Estimated by a model fitted to DFT

| Crystal | Method | Remark | Ideal work of separation [J m⁻²] |
|---|---|---|---|
| hexagonal TaSi2 (10-10)/orthorhombic LaScO3 (100) stack | estimated r2SCAN+rVV10 | this method failed a lab check: work of separation | 1.81 |
| α-BaCu2Se2 (001)/half-Heusler TaRuSb (110) stack | estimated r2SCAN+rVV10 | - | 2.29 |
| B2 ThTe (110)/cubic Mo3Ge (110) stack | estimated r2SCAN+rVV10 | - | 3.33 |
| I4/mmm TiH2(112) on Ia-3 Y2O3(110) | estimated r2SCAN+rVV10 | this method failed a lab check: work of separation | 1.62 |
| B35 CoSn (10-10)/tetragonal BaS3 (100) stack | estimated r2SCAN+rVV10 | this method failed a lab check: work of separation | 1.57 |
| K(110) on Ta2C(0001) (anti-CdI2 structure) | estimated r2SCAN+rVV10 | this method has passed no lab check, and failed one on pairs that react | 1.01 |
| cubic HfRu (110)/α-Tl (10-11) stack | estimated r2SCAN+rVV10 | - | 2.03 |
| cubic ThO2 (110)/cubic CsHgF3 (110) stack | estimated r2SCAN+rVV10 | - | 1.06 |
| hexagonal Sr (0001)/trigonal BaMg2Sb2 (0001) stack | estimated r2SCAN+rVV10 | this method failed a lab check: work of separation | 0.9 |
| CsCl-type YAg (110)/cubic Ge (110) stack | estimated r2SCAN+rVV10 | this method failed a lab check: work of separation | 2.42 |
| orthorhombic NiGe (001)/tetragonal TaTe4 (100) stack | estimated r2SCAN+rVV10 | - | 0.82 |
| tetragonal YSi2 (001)/marcasite-type OsSb2 (010) stack | estimated r2SCAN+rVV10 | this method failed a lab check: work of separation | 1.73 |